ML estimates (not first-principles results).

| Crystal | Space group | System | Theory | Remark | Result |
|---|---|---|---|---|---|
| HfO2 | Pbcn | (110) surface, from the bulk band edges | ML-DFT-HSE06 | - | ionization potential (IP) 7.45 eV |
| Mg1 Se1 | C2, no. 5 | - | ML-r²SCAN+rVV10 | without LO-TO splitting | highest-frequency Γ mode without LO–TO splitting 319 1/cm |
| C4 Ga1 Hf6 | Cmcm, no. 63 | - | ML-r²SCAN, quasi-harmonic to first order | - | mean linear thermal expansion coefficient at 300 K from r2SCAN 6.0 ppm/°C |
| RuYO4 | I41md | at 300 K | ML-DFT-r2SCAN | - | κ_lat without phonon-isotope scattering 6.0 W m⁻¹ K⁻¹ |
| RuAl (110)/Ti-ended 312 MAX-type Ti3AlC2 (0001) | - | - | ML-r²SCAN+rVV10 | this method failed a lab check | reversible work per unit area to separate the interface into two free surfaces 4.98 J m-2 |
| Cu3 La1 O7 Sr2(1 0 3) surface | Pmmm, no. 47 | - | ML-DFT-r2SCAN | - | work function 4.73 eV |
| amorphous Ga0.8Hf0.15Sr0.05O1.55 | - | - | ML-r²SCAN+rVV10 | a learned potential made the glass | dens. 5.91 g/cm^3 |
| O16 Se4 Si1 Sn3 | P4/mnc, no. 128 | temperature: 300 K | ML-DFT-r2SCAN | - | κ_lat without phonon-isotope scattering 3.21 W m⁻¹ K⁻¹ |
| Ir1 Y3 | Cmcm, no. 63 | - | ML-DFT-r2SCAN | - | unscreened plasma frequency 2.30 eV |
| Fe3 La3 O13 Pb2 | R-3, no. 148 | interstitial Pb (Pb_i) diffusion, ion charge: 2, path: the easiest | ML-HSE06 on a learned potential's paths | - | activation barrier for hopping 0.79 eV |
| amorphous Hf88Ta8Cu4 oxide | - | - | ML-r²SCAN with HSE06's shift | a learned potential made the glass; this method failed a lab check | estimated optical band gap Eg from the Tauc plot 4.90 eV |
| amorphous As26In22Se52 | - | - | ML-r²SCAN+rVV10 | a learned potential made the glass | E-modulus 26.2 GPa |